About these data: all values are estimated by a machine-learned model of the named method and are neither calculated nor measured. Some random noise has been added.

Estimated r2SCAN predicts the relaxed separation work (lower of the values for leaving the impurity on the film or on the substrate) for a layer of Os(0001) on a substrate of TiO2(100) (rutile structure) with H impurities at 1.2e15 cm⁻² sandwiched between them (remark: not checked against measurements) to be about 0.36 J/m2.
The predicted pairwise binding energy for a defect pair in germanium with a single B interstitial next to S at an interstitial site (remark: all defects neutral), using estimated HSE06, is 1.5 eV.
The value we adopt for the estimated r2SCAN relaxed separation work (lower of the values for leaving the impurity on the film or on the substrate) of the Mo(110)/bixbyite-type Sc2O3(110) junction incorporating an amount of Mg equivalent to 0.22 ML (remark: not checked against measurements) is 1.2 J/m2.
[estimated HSE06] The interstitial binding energy (relative to the existing neutral cluster and a distant neutral interstitial, positive if bound) for one Li atom in an interstitial position trapped by a vacancy whose nearest neighbours include one Be in germanium is about 1.6 eV.
Going by estimated HSE06, the total association energy (energy released when the vacancy and all dopants come together, all species neutral) for the dopant-decorated vacancy PZn3V in silicon should be 6.8 eV.
We report the estimated r2SCAN+rVV10 relaxed work of adhesion for CuAl2-type Ta2B(101) covered first with an amount of Si equivalent to 0.42 ML and then with Nb(110) (remark: this method has passed no lab check, and failed one on pairs that react) as about 3.8 J/m2.
Question: For a pair of adjacent defects in SiGe comprising the H-on-Si substitution and Sb on the Ge sublattice, what is the neutral binding energy (referenced to the two isolated neutral defects, positive if pairing is favoured) in estimated HSE06? Answer: 1.8 eV.
The estimated HSE06 result for the total neutral-cluster binding energy of the vacancy-centred BiBeV cluster in Ge is 2.45 eV.
With the estimated HSE06 functional, the neutral-pair binding energy for the Nb-on-Sn substitution as a nearest neighbour of the V_Sn defect in SnO2 (P42/mnm) works out to about 3.1 eV.
